These calculated values have been blurred a little, so none is exact

At the approximate HSE06 hybrid DFT level, Sc on Hf's site next to Ti on Hf's site in monoclinic HfO2 (P21/c) (remark: the host may rearrange around Sc_Hf(+1)) shows a binding energy of the complex ((Sc_Hf-Ti_Hf)^•• formed from Sc_Hf^• + Ti_Hf^•, energy released on pairing) of -0.04 eV.